A fitted model's guesses for real and hypothetical materials.

When Ag3 F12 La1 Y2 (P-6, #174) is calculated with ML-r2SCAN, the glass limit of κ_lat is 0.88 W/mK.
We ran ML-r2SCAN on In2 Ni4 Sc1 Ti1 (P-421c, #114) (remark: probably metallic, and in good metals electrons carry most of the heat) and found that its glass limit of κ_lat is 0.98 W/mK.
We ran ML-r2SCAN on Pt3 Zr2 (C2/c, #15) (remark: probably metallic, and in good metals electrons carry most of the heat) and found that its glass limit of κ_lat is 0.669 W/mK.
When Am1 Cu3 S3 (P-31m, #162) is calculated with ML-r2SCAN+rVV10 (remark: probably metallic, and in good metals electrons carry most of the heat), the glass limit of κ_lat is 0.711 W/mK.
When Ba2 Ni1 P1 Sb1 (P4/mmm, #123) is calculated with ML-r2SCAN (remark: probably metallic, and in good metals electrons carry most of the heat), the glass limit of κ_lat is 0.492 W/mK.
When Ga2 Ni1 Se4 (C2, #5) is calculated with ML-r2SCAN, the glass limit of κ_lat is 0.540 W/mK.
We ran ML-r2SCAN on Mg7Zn2In7Ga2 (I-4) (remark: probably metallic, and in good metals electrons carry most of the heat) and found that its glass limit of κ_lat is 0.497 W/mK.
When Pt2Cu2Ge (R-3m) is calculated with ML-r2SCAN (remark: probably metallic, and in good metals electrons carry most of the heat), the glass limit of κ_lat is 0.793 W/mK.
We ran ML-r2SCAN+rVV10 on C4H12F3FeN2Ru4S (P-1) and found that its glass limit of κ_lat is 1.04 W/mK.
When Ga2 Ge1 Zr5 (I4/mcm, #140) is calculated with ML-r2SCAN (remark: probably metallic, and in good metals electrons carry most of the heat), the glass limit of κ_lat is 0.86 W/mK.
We ran ML-r2SCAN on Mn2NiGe (P42/mnm) (remark: probably metallic, and in good metals electrons carry most of the heat) and found that its glass limit of κ_lat is 1.06 W/mK.
When HgC4N3H5Cl2 (P21/m) is calculated with ML-r2SCAN+rVV10, the glass limit of κ_lat is 0.596 W/mK.
We ran ML-r2SCAN on B1 Fe2 Ir4 Si3 Y3 Zn3 (P3m1, #156) (remark: probably metallic, and in good metals electrons carry most of the heat) and found that its glass limit of κ_lat is 0.83 W/mK.
When Ag2 In1 Nb1 (I41md, #109) is calculated with ML-r2SCAN (remark: probably metallic, and in good metals electrons carry most of the heat), the glass limit of κ_lat is 0.660 W/mK.
We ran ML-r2SCAN on Hf3SnS3 (P21/m) (remark: probably metallic, and in good metals electrons carry most of the heat) and found that its glass limit of κ_lat is 0.618 W/mK.
We ran ML-r2SCAN on Ag2 Al7 Ga14 Ir4 La3 Sr6 (R-3m, #166) (remark: probably metallic, and in good metals electrons carry most of the heat) and found that its glass limit of κ_lat is 0.690 W/mK.